Machine-learning estimates, not calculations

Pm-3n V3Si(100) on Pm-3m TiRe(100); ML-predicted r2SCAN+rVV10; W_sep: 5.61 J/m^2
cubic VN(100) covered by hexagonal VP(10-10); ML-predicted r2SCAN+rVV10; W_sep: 0.94 J/m^2